Approximate values: calculated results with some random noise added.

Note on Li on Al's site next to Mg on Al's site in wurtzite AlN (P63mc): pairing energy for (Li_Al-Mg_Al)⁻³ formed from Li_Al⁻² + Mg_Al⁻¹ (positive means attraction) with approximate r2SCAN meta-GGA is about -0.79 eV.
Evaluating the conduction band offset E_c(Ge) − E_c(Si0.25Ge0.75) for the interface of Ge on Si0.25Ge0.75(001) (remark: the alloy is an ordered stand-in) with approximate r2SCAN meta-GGA gives 0.0 eV.
The short answer is that the approximate r2SCAN meta-GGA E_rel (Al site, In0.5Al0.5P interior, main interface site = 0) for B in place of Al, Ga or In at the interface of In0.5Al0.5P on In0.5Ga0.5P(001) (1.55×10¹⁴ per cm²) is 0.1 eV.
Turning to 1L-SnSe/1L-In2Se3-oct (remark: unreliable, as it has next to no gap), the approximate r2SCAN+rVV10 with HSE06 band edges conduction band offset E_c(top layer) − E_c(bottom layer) amounts to about 1.79 eV.
The short answer is that the approximate r2SCAN meta-GGA segregation energy E_seg from the In0.5Ga0.5As interior for Sb in place of As or P at the interface of In0.5Ga0.5As on InP(001) (1.43×10¹⁴ per cm²) is 0.02 eV.
The approximate HSE06 hybrid DFT value of the metastable (0/-1) charge transition level above the VBM for Zn on Al's site next to interstitial H in wurtzite AlN (P63mc) is 5.05 eV.
Turning to a (21-30) grain boundary in ruthenium with carbon occupying interstitial position 1, the approximate r2SCAN meta-GGA E_seg per defect amounts to about -2.00 eV.
Applied to the vacancy-Si pair (V_La–Si_Al) in rhombohedral perovskite lanthanum aluminium oxide (remark: at or just beyond a band edge in HSE06), approximate r2SCAN meta-GGA gives the (-2/-4) charge transition level above the VBM as about 4.96 eV.
For the migration barrier within the (1 0 0) plane for H_i diffusion in monoclinic zirconium(IV) oxide (#14, charge state -1), the approximate r2SCAN meta-GGA value is 1.6 eV.
The approximate r2SCAN meta-GGA functional places the grain-boundary segregation free energy ΔG_seg for Hf in Ag at 800 K at about 0.06 eV.
Our approximate r2SCAN+rVV10 estimate of the unrelaxed W_sep for the HfN(100)/1L-GaTe contact is 1.20 J/m².
At the approximate HSE06 hybrid DFT level, the (0/-1) charge transition level above the VBM for the Sn-Sn pair (Sn_Si–Sn_Si) in α-quartz silicon(IV) oxide (#154) is about 5.83 eV.
The approximate HSE06 hybrid DFT result for the migration barrier for 3D diffusion of Mg migration by the interstitial mechanism in GaSb (F-43m, zinc-blende, charge +2) is 0.33 eV.
